Values estimated by a neural network for real and hypothetical materials (not simulated directly).

ML-r²SCAN gives NaSrP in Pnma an electronic permittivity by r2SCAN of 6.50.